{"compound": "non-crystalline Ge0.76Al0.15La0.09OxNy (N/(N+O) = 0.13)", "method": "ML-r2SCAN", "remark": "a learned potential made the glass", "estimated Eg including tail states [eV]": 3.1}
{"compound": "non-crystalline Si0.74Ta0.21Sr0.05OxNy (N/(N+O) = 0.32)", "method": "ML-r2SCAN", "remark": "a learned potential made the glass", "estimated Eg including tail states [eV]": 2.5}
{"compound": "amorphous Si71Al19La10 oxide", "method": "ML-r2SCAN", "remark": "a learned potential made the glass", "estimated Eg including tail states [eV]": 4.4}
{"compound": "amorphous As68Al21Y11 oxide", "method": "ML-r2SCAN", "remark": "a learned potential made the glass", "estimated Eg including tail states [eV]": 3.6}
{"compound": "non-crystalline As5Ge12Se53Te30", "method": "ML-HSE06", "remark": "a learned potential made the glass", "estimated gap without tail states [eV]": 1.8}
{"compound": "non-crystalline Ga17P17Se6Si7Te53", "method": "ML-r2SCAN+D3", "remark": "a learned potential made the glass", "estimated gap without tail states [eV]": 1.1}
{"compound": "amorphous Y63Si21Sr16 oxynitride with 15% N", "method": "ML-HSE06", "remark": "a learned potential made the glass", "estimated Eg including tail states [eV]": 4.0}
{"compound": "amorphous 99SiO2·1La2O3", "method": "ML-r2SCAN", "remark": "a learned potential made the glass", "estimated Eg including tail states [eV]": 5.2}